Zr27ZnB53 [P-6m2] | ML-DFT-r2SCAN | predicted electronic band gap 0.0 eV
melt-quenched amorphous iron-phosphorus (67 at.% Fe and 33 at.% P, 2.901 g/cm3) | ML-r²SCAN+rVV10 (remark: a learned potential made the glass) | energy of formation from the elements 0.1 eV/atom
TiGaC2 [Cmc21] | ML-DFT-r2SCAN | direction-averaged coefficient of linear thermal expansion (CLTE) at room temperature 7 10⁻⁶/K
(1 1 0) Nb3Ni6Ge2 surface [Im-3m] | an ML model of the study of adsorption in HSE06+D4 (starting from r²SCAN's structures) | E_ads of CO (HSE06+D4) -2.8 eV
LiLaBr4 [P2/c] | ML-r²SCAN+rVV10 | hole mass 2.1 m_0
CuSb8TeAs7Pd7 [P213] | ML-DFT-r2SCAN | intrinsic resistivity at 300 K 45 μΩ·cm
glassy Si21.6La8.7Ti4.5O65.2 | an ML model of a learned potential | mass per unit volume 3.5 g cm⁻³
CaBaSn [P4/nmm] | ML-DFT-r2SCAN | Drude plasma frequency 0.5 eV
Ti3SiC2 on Ge(111) | ML-DFT-r2SCAN | interfacial energy σ -0.7 J m-2
Cu(111)/ZnTiO3(10−14) interface | ML-r²SCAN+rVV10 with HSE06 band edges | electron barrier height 1.4 eV
Mg2La in contact with GaP(001) | ML-r²SCAN with HSE06 band edges (remark: this method failed a lab check) | electron barrier height 0.9 eV
a-ZrO2 with a crystalline TiAlC2 metal gate | ML-DFT-r2SCAN (remark: a learned potential made the glass) | unrelaxed work of separation 3.7 J m-2
MgCuIr2 [P-42c] | ML-DFT-r2SCAN | predicted electronic band gap 0.0 eV
Rb2Cr2O7 [C2/c], (20-1) surface | ML-DFT-r2SCAN | surface energy 0.2 J m-2
Ge2Br3Cl [C2/m] | ML-r²SCAN+rVV10 | predicted electronic band gap 2.5 eV
Ga3Co20Pt9 [I4/mcm] | ML-DFT-r2SCAN | predicted electronic band gap 0.0 eV